Approximate values from a learned model for real and hypothetical materials (not simulated directly).

When a Bi vacancy (V_Bi) in Ba₂BiO₄ (space group #1) (defect formation energy minimized over growth conditions) is calculated with ML-r2SCAN with HSE06 band edges (remark: further charges may be stable), the formation energy with Fermi level in mid gap is 0.72 eV.
When the (001) surface of YAl2Ni3Ge11 (space group P-1) is calculated with ML-r2SCAN, the work function is 4.65 eV.
When MnSBi₂ (space group #164) is calculated with ML-r2SCAN, the plasma frequency is 4.56 eV.
We ran ML-PBEsol with spin–orbit coupling on BaAuHf (space group #11) and found that its phonon-limited resistivity at 300 K is 86 μΩ cm.
We ran ML-r2SCAN+rVV10 with HSE06 band edges on Ag₄SiO₄(110)/ZnSe(100) and found that its valence offset (film less substrate) is -0.35 eV.
We ran ML-r2SCAN with HSE06's shift on amorphous Hf-Al-O-N (cation ratio Hf:Al = 52:48, N/(N+O) = 0.08) (remark: a learned potential made the glass; this method failed a lab check) and found that its estimated Tauc gap is 4.81 eV.
When NaInGeO₄ (space group #62) is calculated with ML-r2SCAN and HSE06, the electronic permittivity is 3.11.
We ran ML-r2SCAN on MoSi₁₅(CN₂)₈N₁₆ (space group #1) and found that its energy of formation is -0.73 eV/atom.
We ran ML-r2SCAN on amorphous In–Si–Se (15 at.% In, 28 at.% Si and 57 at.% Se) (remark: a learned potential made the glass) and found that its static dielectric constant is 10.5.
When MgPd(110) on top of MgSiAs₂(101) is calculated with ML-r2SCAN+rVV10 (remark: this method failed a lab check), the work of separation is 1.46 J/m².
We ran ML-r2SCAN+rVV10 on double-layer TaOCl₂ (remark: this method failed a lab check) and found that its work of separation is 0.227 J/m².
When the junction between La₀.₅Bi₀.₅Al₀.₅Sc₀.₅O₃ and SrSnO₃ on SrTiO₃(001) is calculated with an ML model of a dielectric-dependent hybrid with spin–orbit coupling (remark: this method failed a lab check), the hole barrier from the first layer into the second is 1.47 eV.
When amorphous Ge–Sb–S (38 at.% Ge, 7 at.% Sb and 55 at.% S) is calculated with ML-r2SCAN+D3 (remark: a learned potential made the glass), the formation energy is -0.21 eV/atom.
We ran ML-r2SCAN on BeTe(110) contacted by ZrOs and found that its interface energy is 0.71 J/m².
When the dilute limit of Al doping in Mg (space group #213) is calculated with ML-r2SCAN, the heat of solution from its element is -0.06 eV.
When CsMgF₃ (space group #221) is calculated with ML-HSE06, the estimated band gap is 9.14 eV.